crystal & space group & system & functional & remark & result \\
\hline
B$_{4}$Ir$_{4}$Ti$_{2}$Zr$_{5}$(0001) surface & R$\bar{3}$m & - & ML-r²SCAN & - & work function φ 3.88 eV \\
Na3AgSe8 & P-31c & at 300 K & ML-r2SCAN+rVV10 & - & lattice contribution to thermal conductivity in the isotopically pure limit 0.68 W/(m·K) \\
amorphous In–Sb–Se (8 at.% In, 5 at.% Sb and 87 at.% Se) & - & - & ML-r²SCAN & a learned potential made the glass & total dielectric constant (electronic + ionic) 12.7 \\
Ca$_{3}$NbP(211) surface & Pm$\bar{3}$m & - & ML-r²SCAN & - & work function φ 2.72 eV \\